Surrogate-model predictions

Q: What does ML-predicted r²SCAN+rVV10 give for hexagonal rhenium (10-10)/tetragonal tin monoxide (001) (remark: this method failed a lab check: work of separation)?
A: The interfacial work of separation is 1.45 J m-2.

Task: estimate the ML-predicted r²SCAN+rVV10 result for rhombohedral RbTmO2 (0001)/tetragonal strontium disulfide (112).
Answer: interfacial work of separation 0.4 J m-2

Q: What does ML-predicted r²SCAN+rVV10 give for cubic aluminum phosphide (110)/cubic gallium nitride (110)?
A: The interfacial work of separation is 2.03 J m-2.

Task: estimate the ML-predicted r²SCAN+rVV10 result for monoclinic lanthanum tantalate (100)/B1 sodium iodide (110).
Answer: interfacial work of separation 0.48 J m-2